Predictions of a model fitted to DFT for materials that may not exist

ML-DFT-HSE06 predicts that HfMo2O8 (space group P-3m1) has an estimated VBM–CBM gap of 4.8 eV.
ML-DFT-HSE06 gives Cs2IrOCl5 (space group Cmcm) an estimated VBM–CBM gap of 2.8 eV.
ML-DFT-HSE06 predicts that CsLiTlBr3 (space group C2/m) has an estimated VBM–CBM gap of 4.3 eV.
ML-DFT-HSE06 predicts that Ca7CoSn12O32 (space group Cm) has an estimated VBM–CBM gap of 3.0 eV.
ML-DFT-HSE06 predicts that KAsO2NH (space group R-3) has an estimated VBM–CBM gap of 5.5 eV.
ML-DFT-HSE06 gives H4As2SO2 (space group Fdd2) an estimated VBM–CBM gap of 4.4 eV.
ML-DFT-HSE06 predicts that Ag2TaSbO6 (space group Cmce) has an estimated VBM–CBM gap of 2.7 eV.
ML-DFT-HSE06 predicts that Sr3As4O12I2 (space group R-3) has an estimated VBM–CBM gap of 4.0 eV.